Formula & Space group & System & Functional & Remark & Result \\
\hline
37.4Y$_2$O$_3$·25.2Ga$_2$O$_3$·37.4SrO glass & - & - & ML-r2SCAN & a learned potential made the glass & formation energy E$_f$ -3.08 eV atom⁻¹ \\
MgSiAsP & No. 9 & Cu$_{Si}$ & an ML model of the study of a defect (r2SCAN, against HSE06's band edges, with one trapped carrier's self-interaction removed) & further charges may be stable & defect formation energy at mid-gap under the most favorable growth conditions 2.34 eV \\